ML-r²SCAN predicts that Li₄YP₂ (R3̄m, #166) has a T_D of 553 K.
ML-r²SCAN gives YPd₄Bi₂ (P4₂/mnm, #136) an imaginary part of the interband dielectric function at 5 eV of 6.98.
ML-r²SCAN predicts that NdHgSbO (P4/nmm, #129) (temperature: 300 K) has a median free path of the heat carriers of 6.1 nm.
ML-r²SCAN predicts that BaMg5P4 (P-3m1) has a h⁺ polaron eff. mass of 0.59 m0.
ML-r2SCAN+rVV10 shifted to the HSE06 gap predicts that YTeO3(ClO3) (Cmce) has a birefringence at 589 nm of 0.107.
ML-HSE06 gives C₈H₁₁ScO₅ (I422, #97) an estimated minimum vertical gap between the valence and conduction bands of 5.69 eV.
ML-r²SCAN predicts that W₃RhPt₂ (P6₃mc, #186) has an E of 393 GPa.
ML-r²SCAN predicts that Ca₃Fe₃N₅P (P1̄, #2) has an energy change from FM to the most stable non-FM ordering of -308 meV per magnetic atom.